Li3Sm3GaO7 (No. 14) by ML-r2SCAN => infrared intensity sum 9661 km/mol
ZnInGeAs3 (C2221) by ML-r2SCAN+rVV10 => DOS effective mass m_d* of the conduction band 0.048 m0